{"formula": "iron-yttrium-cobalt-boron metallic glass (47 at.% Fe, 15 at.% Y, 14 at.% Co and 24 at.% B)", "xc": "ML-r2SCAN", "remark": "a learned potential made the glass; the modulus is about 15% above a fully relaxed glass's", "Young's modulus E [GPa]": 125}
{"formula": "a-Si19.9Bi10.9Al6.8O54.3N8.1", "xc": "ML-r²SCAN+rVV10", "remark": "a learned potential made the glass", "Young's modulus E [GPa]": 77}